Machine-learning estimates, not calculations

Ti3Al(20-21)/Pt2B(0001)
functional: ML-estimated r2SCAN+rVV10
work of separation: 5.02 J/m^2

Ta2C(0001)/AlN(0001)B
functional: ML-estimated r2SCAN+rVV10
remark: this method failed a lab check: work of separation
work of separation: 4.35 J/m^2

PrMg(100)/Ta2AlC(0001)
functional: ML-estimated r2SCAN+rVV10
work of separation: 3.01 J/m^2

Pnma Ni2Si(100) on P42/mnm GeO2(100)
functional: ML-estimated r2SCAN+rVV10
remark: this method failed a lab check: work of separation
work of separation: 1.06 J/m^2

P63/mmc Hf2S(10-12) on Immm Ti3B4(001)
functional: ML-estimated r2SCAN+rVV10
work of separation: 2.99 J/m^2

Co2FeAl(110)/Mo3Ge(110)
functional: ML-estimated r2SCAN+rVV10
work of separation: 4.68 J/m^2

cubic La(111)/LaSeF(10-12)
functional: ML-estimated r2SCAN+rVV10
remark: this method failed a lab check: work of separation
work of separation: 1.39 J/m^2

BeAl2O4(100) (olivine type)/Sb(0001) interface
functional: ML-estimated r2SCAN+rVV10
remark: this method failed a lab check: a work of adhesion's change between two substrates
work of separation: 0.56 J/m^2

KMgF3(110)/cubic ZnS(110)
functional: ML-estimated r2SCAN+rVV10
work of separation: 0.8 J/m^2

TaN(10-10) [P-6m2]/Ag(110)
functional: ML-estimated r2SCAN+rVV10
work of separation: 1.53 J/m^2

CoPt(100)/PdGe(111)
functional: ML-estimated r2SCAN+rVV10
work of separation: 3.47 J/m^2

Fm-3m NaF(100) on Pnma YCuS2(100)
functional: ML-estimated r2SCAN+rVV10
work of separation: 0.46 J/m^2

Pm-3n Nb3Ge(100) on Fd-3m C(100)
functional: ML-estimated r2SCAN+rVV10
remark: this method failed a lab check: work of separation
work of separation: 5.33 J/m^2

Ca3VN3(100)/MgPdF6(01-12)
functional: ML-estimated r2SCAN+rVV10
work of separation: 4.93 J/m^2

YPt3(110)/V8N(110)
functional: ML-estimated r2SCAN+rVV10
work of separation: 5.7 J/m^2

Pm-3m BaSnO3(100) on P21/c NdS2(010)
functional: ML-estimated r2SCAN+rVV10
work of separation: 1.24 J/m^2

Sn(100)/ScTaO4(010)
functional: ML-estimated r2SCAN+rVV10
remark: this method failed a lab check: work of separation
work of separation: 0.44 J/m^2

LuPd(110)/Si2CN4(100)
functional: ML-estimated r2SCAN+rVV10
remark: this method failed a lab check: work of separation
work of separation: 2.06 J/m^2

RbSmSe2(10-11)/BiTaO4(110)
functional: ML-estimated r2SCAN+rVV10
work of separation: 0.76 J/m^2

HfB2(0001)/CaSO4(001)
functional: ML-estimated r2SCAN+rVV10
remark: this method failed a lab check: work of separation
work of separation: 0.95 J/m^2

R-3m KErS2(0001) on R-3m KBiS2(11-20)
functional: ML-estimated r2SCAN+rVV10
work of separation: 0.4 J/m^2

P-3m1 PtSe2(0001) on I4/mmm Mn2Au(001)
functional: ML-estimated r2SCAN+rVV10
work of separation: 1.75 J/m^2

R-3m NiCl2(0001) on Pnnm RuP2(101)
functional: ML-estimated r2SCAN+rVV10
work of separation: 0.33 J/m^2

TaTe2(20-1)/β-MoTe2(001)
functional: ML-estimated r2SCAN+rVV10
work of separation: 0.34 J/m^2